According to ML-r2SCAN with HSE06 band edges, a H interstitial defect in hafnium(IV) silicate [F-43m, cubic] (remark: further charges may be stable) has an E(0/+) - E_VBM of 4.32 eV.